Machine-learning estimates, not calculations

With ML-predicted HSE06 hybrid DFT, we obtain for Hf on Sn's site next to interstitial Mn in rutile SnO2 in P42/mnm a pair binding energy (positive = bound) for neutral pair from neutral constituents of 0.22 eV.

Calculations on Be on Ga's site next to P on O's site in beta-Ga2O3 in C2/m with estimated HSE06 hybrid DFT yield a pair binding energy (positive = bound) for EF at midgap of 1.59 eV.